Estimated by a model fitted to DFT

compound & functional & remark & ideal work of separation [J/m^2] \\
\hline
tetragonal MnO2(100)/cubic InP(110) interface & ML-predicted r2SCAN+rVV10 & - & 1.31 \\
orthorhombic ScSi(001)/hexagonal CuS(0001) interface & ML-predicted r2SCAN+rVV10 & - & 2.07 \\
Pt(001)/Ga2O3(010) (β-gallia type) stack & ML-predicted r2SCAN+rVV10 & this method failed a lab check: a work of adhesion's change between two substrates & 1.97 \\
cubic Cu3TaSe4(110)/orthorhombic KAuO2(001) interface & ML-predicted r2SCAN+rVV10 & - & 0.31 \\